an ML model of a dielectric-dependent hybrid+SOC predicts that K0.5Na0.5Ta0.25Nb0.75O3/LaScO3 on K0.5Ag0.5NbO3(001) (remark: this method failed a lab check) has a VBM of K₀.₅Na₀.₅Ta₀.₂₅Nb₀.₇₅O₃ relative to LaScO₃ of 0.00 eV.
ML-r2SCAN meta-GGA gives Au1 Cr2 Ge1 Ru1 in Pm, no. 6 an αV/3 at 300 K of 12.4 ppm/°C.